Estimated by a model fitted to DFT

Fm-3m HfN(100) on Pm-3n Nb3Pt(100) by ML-estimated r2SCAN+rVV10 => interface separation energy 3.28 J m⁻²
Sr2GeSe4(100) [Ama2]/Ba3SiO5(112) [I4/mcm] by ML-estimated r2SCAN+rVV10 => interface separation energy 1.24 J m⁻²
interface between Ni(001) and BaO(110) (rock salt type) by ML-estimated r2SCAN+rVV10 (remark: this method failed a lab check: a work of adhesion's change between two substrates) => work of interfacial separation per unit area 1.44 J m⁻²
Ru2B3(10-10) [P63/mmc]/MgGeAs2(110) [I-42d] by ML-estimated r2SCAN+rVV10 (remark: this method failed a lab check: work of separation) => interface separation energy 2.06 J m⁻²
I4/mmm SrGa4(101) on Pm-3m Sc3InN(100) by ML-estimated r2SCAN+rVV10 => interface separation energy 2.2 J m⁻²
LaZn5(10-10) [P6/mmm]/YGe3(001) [Cmcm] by ML-estimated r2SCAN+rVV10 => interface separation energy 2.33 J m⁻²
AuSn(10-10) [P63/mmc]/Pd(111) [Fm-3m] by ML-estimated r2SCAN+rVV10 => interface separation energy 2.78 J m⁻²
LiGa(111) [Fd-3m]/V3Ge(111) [Pm-3n] by ML-estimated r2SCAN+rVV10 => interface separation energy 2.29 J m⁻²
CoGe2(111) [Cmce]/Pt2Si3(10-10) [P63/mmc] by ML-estimated r2SCAN+rVV10 => interface separation energy 2.05 J m⁻²
I-4 Ni3P(101) on I4/mmm Pa(110) by ML-estimated r2SCAN+rVV10 => interface separation energy 4.22 J m⁻²
BiOF(001) [P4/nmm]/HfO2(100) [P42/nmc] by ML-estimated r2SCAN+rVV10 => interface separation energy 0.86 J m⁻²
CdSnAs2(110) [I-42d]/CdS(110) [F-43m] by ML-estimated r2SCAN+rVV10 => interface separation energy 1.15 J m⁻²
Fm-3m TiN(100) on Pmn21 Cu2MgSiS4(010) by ML-estimated r2SCAN+rVV10 (remark: this method failed a lab check: work of separation) => interface separation energy 0.66 J m⁻²
PrHg(110) [Pm-3m]/Ge(111) [Fd-3m] by ML-estimated r2SCAN+rVV10 (remark: this method failed a lab check: work of separation) => interface separation energy 1.91 J m⁻²
Co2FeAl(111) [Fm-3m]/InS(010) [Pnnm] by ML-estimated r2SCAN+rVV10 (remark: this method failed a lab check: work of separation) => interface separation energy 2.7 J m⁻²
CaMg2As2(10-11) [P-3m1]/Sr2ZnN2(110) [I4/mmm] by ML-estimated r2SCAN+rVV10 => interface separation energy 0.87 J m⁻²
Al(001) on NiSi2(110) (fluorite structure) by ML-estimated r2SCAN+rVV10 (remark: this method has passed no lab check, and failed one on pairs that react) => work of interfacial separation per unit area 2.09 J m⁻²
AgCuS(010) [Cmcm]/PrOI(001) [P4/nmm] by ML-estimated r2SCAN+rVV10 => interface separation energy 0.29 J m⁻²
Pm-3m TbZn(110) on Fm-3m HfB12(110) by ML-estimated r2SCAN+rVV10 => interface separation energy 3.74 J m⁻²
Im-3m Ra(100) on Cmce Bi2TeO6(010) by ML-estimated r2SCAN+rVV10 (remark: this method failed a lab check: work of separation) => interface separation energy 2.47 J m⁻²
Im-3m K(111) on Fm-3m Rh(100) by ML-estimated r2SCAN+rVV10 => interface separation energy 1.46 J m⁻²
PtGe(001) [Pnma]/CoAl(100) [Pm-3m] by ML-estimated r2SCAN+rVV10 => interface separation energy 4.17 J m⁻²
PdCoO2(01-12) [R-3m]/SrMg2As2(10-11) [P-3m1] by ML-estimated r2SCAN+rVV10 (remark: this method failed a lab check: work of separation) => interface separation energy 1.08 J m⁻²
Mo5Ge3(110) [I4/mcm]/Rh(111) [Fm-3m] by ML-estimated r2SCAN+rVV10 => interface separation energy 4.5 J m⁻²
SnSe2(0001) [P-3m1]/TlF3(101) [Pnma] by ML-estimated r2SCAN+rVV10 => interface separation energy 0.39 J m⁻²
I4/m Zr5Te4(110) on I4/mmm TiGa3(001) by ML-estimated r2SCAN+rVV10 => interface separation energy 1.75 J m⁻²
P63/mmc Tm(0001) on Cmcm SnSe(111) by ML-estimated r2SCAN+rVV10 (remark: this method failed a lab check: work of separation) => interface separation energy 2.59 J m⁻²
Pd2Ge(10-10) [P-62m]/ThSe(100) [Fm-3m] by ML-estimated r2SCAN+rVV10 => interface separation energy 2.35 J m⁻²
TiN(001) on Ta-ended Ta2N(10−11) (ε-Fe2N structure) by ML-estimated r2SCAN+rVV10 (remark: this method has passed no lab check, and failed one on pairs that react) => work of interfacial separation per unit area 2.77 J m⁻²
Sr(0001) [P63/mmc]/CuI(0001)B [P63mc] by ML-estimated r2SCAN+rVV10 (remark: this method failed a lab check: work of separation) => interface separation energy 1.13 J m⁻²
TiN(100) [Fm-3m]/Ag2ZnSnS4(001) [I-42m] by ML-estimated r2SCAN+rVV10 (remark: this method failed a lab check: work of separation) => interface separation energy 0.73 J m⁻²
I41md NbP(103) on P-3m1 Ta2C(10-10) by ML-estimated r2SCAN+rVV10 => interface separation energy 4.44 J m⁻²